These calculated values have been blurred a little, so none is exact

We ran approximate hybrid DFT (HSE06) on a gallium–indium defect pair (Ga_Ge–In_Ge) in diamond-cubic germanium and found that its (0/-) defect level below the bottom of the conduction band is 0.73 eV.

We ran approximate hybrid DFT (HSE06) on a nitrogen–tantalum defect pair (N_O–Ta_Hf) in ordered Hf0.5Zr0.5O2 (#7) (ordered alloy) and found that its (0/-) defect level below the bottom of the conduction band is 0.11 eV.